Estimates for ideal, clean interfaces

Pd(001) on YVO4(110) (zircon structure); estimated r²SCAN+rVV10 (remark: this method failed a lab check: a work of adhesion's change between two substrates); ideal work of separation: 0.98 J/m2
Fm-3m Rh(111)/P2/c GdTaO4(010); estimated r²SCAN+rVV10 (remark: this method failed a lab check: work of separation); ideal work of separation: 1.11 J/m2
Hf(0001) on α-MoB-type MoB(110); estimated r²SCAN+rVV10 (remark: this method has passed no lab check, and failed one on pairs that react); ideal work of separation: 4.66 J/m2
P-43m Cu3VSe4(100)/I-4 Cu2ZnSnS4(001); estimated r²SCAN+rVV10; ideal work of separation: 1.27 J/m2
Im-3m Nb(110)/P63/mmc V2GaC(0001); estimated r²SCAN+rVV10; ideal work of separation: 4.97 J/m2
P4/nmm ZrS(001)/Ibam SiS2(010); estimated r²SCAN+rVV10 (remark: this method failed a lab check: work of separation); ideal work of separation: 0.34 J/m2
C2/m Ni3Sn4(001) on Fm-3m CaSe(100); estimated r²SCAN+rVV10 (remark: this method failed a lab check: work of separation); ideal work of separation: 0.68 J/m2
I4/mcm W5Si3(110)/Pnma Sn2S3(001); estimated r²SCAN+rVV10 (remark: this method failed a lab check: work of separation); ideal work of separation: 2.29 J/m2
P-3m1 SiTe2(0001)/R-3m NaInS2(10-11); estimated r²SCAN+rVV10 (remark: this method failed a lab check: work of separation); ideal work of separation: 0.24 J/m2
P63/mmc Ru(10-10)/P6/mmm La10Si8O3(10-10); estimated r²SCAN+rVV10; ideal work of separation: 3.92 J/m2
Fd-3m LaRu2(100)/I-42m NiSi3P4(100); estimated r²SCAN+rVV10 (remark: this method failed a lab check: work of separation); ideal work of separation: 3.44 J/m2
Fm-3m HfO2(110) on Fddd Sc2S3(001); estimated r²SCAN+rVV10; ideal work of separation: 1.64 J/m2
C2/c LaNbO4(110)/Pnma MoO3(100); estimated r²SCAN+rVV10; ideal work of separation: 0.36 J/m2
Pmn21 Cu2HgSiSe4(110)/R-3 CrBr3(0001); estimated r²SCAN+rVV10; ideal work of separation: 0.23 J/m2
P6/mmm ZrB2(10-11)/P6/mmm LaCu2(10-11); estimated r²SCAN+rVV10; ideal work of separation: 2.6 J/m2
P63/mmc Tc(10-11)/P2/c YTaO4(001); estimated r²SCAN+rVV10 (remark: this method failed a lab check: work of separation); ideal work of separation: 1.89 J/m2